Q: What does ML-r²SCAN give for AlTiV (space group P63/mmc, hexagonal)?
A: The crystal binding energy relative to isolated atoms is 4.65 eV/atom.

Q: What does ML-r2SCAN+rVV10 give for S4Se2Te2Ti (space group R3, rhombohedral)?
A: The m_e* (∥ ab) is 1.31 m0.